{"compound": "amorphous (HfO2)0.667(ZrO2)0.292(Sc2O3)0.042", "method": "ML-r2SCAN+rVV10", "remark": "a learned potential made the glass", "formation energy [eV/atom]": -3.73}
{"compound": "amorphous Si81B12Sr7 oxynitride with 37% N", "method": "ML-r2SCAN+rVV10", "remark": "a learned potential made the glass", "formation energy [eV/atom]": -2.17}